Estimates from a network trained on simulations for materials that may not exist (not first-principles results).

[ML-r2SCAN+rVV10] ML GeSe on an Ir(100) electrode: unrelaxed work of separation W_sep = 3.4 J m⁻²